ML-HSE06 hybrid DFT gives Te8Zr9 (space group P4/m, no. 83) an estimated band gap of 0.00 eV.
ML-HSE06 hybrid DFT gives CeK2Li2S4 (space group C2/m, no. 12) an estimated band gap of 2.33 eV.
ML-HSE06 hybrid DFT predicts that BaMn2O9Pb3Sr (space group I-4, no. 82) has an estimated band gap of 2.41 eV.
ML-HSE06 hybrid DFT gives Mn3MoNbP5 (space group P4mm, no. 99) an estimated band gap of 0.00 eV.